Surrogate-model predictions

| Compound | Space group | System | Theory | Remark | Result |
|---|---|---|---|---|---|
| 3C-SiC | F-43m | Ge on Si's site next to interstitial Cr | ML-HSE06 | shallow levels aren't counted | thermodynamic charge transition level (+3/+2) from the valence band 0.18 eV |
| zinc-blende CdTe | - | substitutional arsenic on the tellurium sublattice paired with substitutional silicon on the cadmium sublattice | surrogate HSE06 | - | complex binding energy with E_F at the conduction band's bottom 0.61 eV |